The ML-estimated bandgap of EuFe$_{6}$KO$_{15}$Sr$_{6}$ has a value of 1.91 electron-volts.

The ML-estimated modulus of compression of Tl$_{0.7}$K$_{0.3}$PH$_{2}$O$_{3}$ is of order 18.1 gigapascals.

Figure 3. Structure of Sn0.9767Ge0.0199Te, whose ML-estimated formation enthalpy per atom is -0.30 eV/atom.

Slide 4: Co$_{0.6}$Nb$_{3.4}$N$_{4.6}$O$_{0.48}$ (space group I4/m) at a glance
ML-estimated lattice constant c: 4.877 angstroms

The standard ML-estimated C_11 of Ni$_{0.96}$Ga$_{0.04}$ is 252 gigapascals.

At ambient conditions the ML-estimated band gap of Ag$_{0.3}$Cu$_{0.7}$Li$_{4}$S$_{3}$ (P4/mmm) is 3.19 electron volts.

In contrast, Cl$_{2}$SeTe$_{2}$ has an ML-estimated band gap of 1.16 eV.

Ni0.93Fe0.07O: ML-estimated band gap energy = 3.54 eV

Correction: the ML-estimated volume per atom of As2PtSe6 is 23 Å³/atom.

Note that the room-temperature ML-estimated volume per atom of Cs$_{5}$Mo$_{21}$O$_{23}$ is 16.2 Å³.

Ag$_{3}$AuHgS$_{5}$Sn is associated with an ML-estimated electronic dielectric constant of 8.0.

Short answer: ML-estimated band gap of Br$_{5}$PSr is 3.41 eV.

The material of interest, Zn$_{0.84}$Be$_{0.04}$Mg$_{0.12}$Se$_{0.7}$S$_{0.3}$, has an ML-estimated thermal conductivity λ of 2.27 W/(m K).

Figure 3. Structure of BaN$_{2}$Ti, whose ML-estimated energy gap is 1.62 eV.

The ML-estimated linear thermal expansivity of CaCu$_{10}$P$_{6}$ is 12.3 ppm/°C (room temperature).

Table 1. Selected properties of CeNbO$_{6}$Ti (space group Pnma). ML-estimated volume per atom: 13.0 Å³ per atom